Predictions of a model fitted to DFT for real and hypothetical materials (not first-principles results)

| formula | symmetry | functional | remark | estimated smallest direct gap including spin–orbit coupling (SOC) [eV] |
|---|---|---|---|---|
| FrAuS2 | Cmcm | ML-r²SCAN+rVV10 | - | 1.44 |
| Cs₅HI₄ | P4/m, #83 | ML-r²SCAN+rVV10 | - | 3.52 |
| TiGeO4 | P21/c | ML-DFT-r2SCAN | - | 2.05 |
| HgHCl₃ | P2₁/c, #14 | ML-r²SCAN+rVV10 | - | 3.12 |
| Li₃NaC₂O₆ | C2/m, #12 | ML-r²SCAN+rVV10 | - | 5.56 |
| AlBiIr₂Zr₂ | Pm, #6 | ML-DFT-r2SCAN | - | 0.90 |
| Bi₂MnSm₇H₇S₁₈ | I4̄m2, #119 | ML-DFT-HSE06 | 4f levels left out | 1.90 |
| Al₂MgCaO₈ | R3̄, #148 | ML-r²SCAN+rVV10 | - | 3.84 |
| Bi₂YbO₄Br | P4/mmm, #123 | ML-DFT-r2SCAN | - | 0.76 |
| HgI2 | P42/nmc | ML-r²SCAN+rVV10 | - | 1.21 |
| Fr2K4Th3U3N12 | R-3m | ML-DFT-r2SCAN | - | 1.14 |
| CeRb₂F₂Cl₄ | I4/mmm, #139 | ML-DFT-HSE06 | - | 3.37 |
| Pr2Te2S2O13 | P-1 | ML-DFT-HSE06 | 4f levels left out | 5.45 |
| C₃H₆BiN₉Hf | P2₁/c, #14 | ML-DFT-HSE06 | - | 3.27 |
| Pd₂LiNaBr₈ | P1̄, #2 | ML-DFT-HSE06 | - | 1.49 |
| Fe₁₅CrP₆₄ | C2, #5 | ML-GW (G₀W₀@r²SCAN) | - | 0.85 |